Rough figures, taken from calculations and perturbed at random

Calculations on the Li-Li pair (Li_Ga–Li_Ga) in wurtzite gallium nitride with approximate HSE06 (remark: Li_Ga–Li_Ga(-4) may not be converged) yield a binding energy (positive if they attract) (Li_Ga(-2) + Li_Ga(-2) → Li_Ga–Li_Ga(-4)) of -1.91 eV.

With approximate HSE06, we obtain for the C-F pair (C_O–F_O) in α-aluminum oxide (space group R-3c) (remark: C_O–F_O(-1) has rearranged away from the named sites) a binding energy (positive if they attract) (C_O(-2) + F_O(+1) → C_O–F_O(-1)) of 1.3 eV.

With approximate HSE06, we obtain for migration of the W interstitial in hexagonal boron nitride (q = +2, unpaired electrons: 2) a migration barrier (within the (0 0 1) plane) of 1.73 eV.

Calculations on the C-La pair (C_O–La_Hf) in HfZrO4 (HZO) (space group Pc) (chemically ordered alloy) with approximate HSE06 (remark: the host may rearrange around C_O–La_Hf(+5); C_O–La_Hf(+5) may not be converged; the host may rearrange around C_O(+6); C_O(+6) may not be converged; the host may rearrange around La_Hf(+2)) yield a binding energy (positive if they attract) (Fermi level at the host's own trapped hole's level) of 1.11 eV.

Calculations on an As-on-Si substitution in alpha-quartz silica (space group P3221) with approximate HSE06 yield a transition level above valence band (+1/-1) of 4.14 eV.

With approximate r²SCAN, we obtain for migration of the Cr interstitial in monoclinic hafnia (q = +3, unpaired electrons: 3) a migration barrier (along [1 0 1]) of 2.44 eV.

With approximate r²SCAN, we obtain for vacancy-assisted diffusion of substitutional N on Si sites in 4H-silicon carbide (q = -2, unpaired electrons: 1) a migration barrier (within the (0 0 1) plane) of 5.46 eV.

Calculations on C on N's site next to Y on Al's site in wurtzite AlN (space group P63mc) with approximate HSE06 (remark: C_N–Y_Al(+4) may not be converged) yield a transition level below conduction band (+4/+3) of 5.31 eV.

Calculations on the Sb-Sn pair (Sb_Si–Sn_Si) in diamond cubic silicon with approximate HSE06 yield a binding energy (positive if they attract) (Fermi level at the conduction band's bottom) of 0.07 eV.

With approximate HSE06, we obtain for the Cl-Ge pair (Cl_O–Ge_Ga) in β-gallium(III) oxide (space group C2/m) a binding energy (positive if they attract) (between neutral defects) of -0.08 eV.

Calculations on the Al-Mg pair (Al_Sc–Mg_Sc) in cubic scandia with approximate HSE06 yield a transition level above valence band (0/-1) of 1.64 eV.

With approximate HSE06, we obtain for the Ca-Cl pair (Ca_Zr–Cl_O) in monoclinic zirconium dioxide (remark: the host may rearrange around Ca_Zr–Cl_O(+1)) a transition level above valence band (+1/-1) of 1.2 eV.